Machine-learning estimates, not calculations

monoclinic HfO2, nearest-neighbor pair of a N_i interstitial and an extra, interstitial Cu atom by ML-predicted HSE06 (remark: shallow levels aren't counted) → +1/0 level below the conduction band minimum 3.16 eV